Estimates for ideal, clean interfaces

Formula, Theory, Remark, Work per unit area to separate the interface into two free surfaces [J m⁻²]
film of PtCoO2 (0001) (R-3m) on Pd4S (110) (P-421c), estimated r2SCAN+rVV10, -, 4.61
film of Ni (110) (Fm-3m) on BiOI (001) (P4/nmm), estimated r2SCAN+rVV10, this method failed a lab check: work of separation, 0.9